# Properties predicted by machine learning for real and hypothetical materials (not first-principles results)

| Crystal | Space group | Case | Method | Remark | Result |
|---|---|---|---|---|---|
| 1L zirconium disulfide/gold (100) interface | - | - | ML-r²SCAN+rVV10 with HSE06 band edges | this method failed a lab check | ΦBn 0.36 eV |
| Zn(0001) on Si2N2O(110) (sinoite structure) | - | - | ML-r²SCAN+rVV10 | this method failed a lab check | separation work 1.12 J/m² |
| (001) Er2Au9Ga3 surface | Cmcm | - | ML-DFT (r2SCAN) | - | surface energy 0.98 J/m² |
| BiAlTe3 | Pcca | - | ML-DFT (r2SCAN) | - | r2SCAN-BTE orientationally averaged lattice thermal conductivity at room temperature in the isotopically pure limit 1.09 W/(m·K) |
| LaZrNbTc4Rh8 | P63mc | (10-10) surface | ML-DFT (r2SCAN) | - | E_vac − EF 3.81 eV |
| InGa5Ag2Se5S3 | Cc | - | ML-DFT (r2SCAN) | - | clamped-ion permittivity ε∞ computed with the r2SCAN functional 7.23 |
| Mg4Ga11Ge4BN20 | P1 | - | ML-DFT (r2SCAN) | - | low-frequency dielectric constant 9.8 |
| GaNb3Sb6 | P1 | - | ML-DFT (r2SCAN) | - | E_f -0.25 eV/atom |
| (11-20) Au2Al surface | P-6m2 | - | ML-DFT (r2SCAN) | - | surface energy 0.90 J/m² |
| scandium tantalate (010) [P2/c] with an Ag2BaSnS4 (001) [I222] overlayer | - | - | ML-r²SCAN+rVV10 with HSE06 band edges | - | VBO (film − the substrate) 3.04 eV |
| MgCdSe2 | P-4m2 | (112) surface, from the bulk band edges | ML-hybrid DFT (HSE06) | - | ionization potential (IP) 6.58 eV |
| Np3P3H2O14 | Cmmm | - | ML-hybrid DFT (HSE06) | - | estimated VBM–CBM gap 3.35 eV |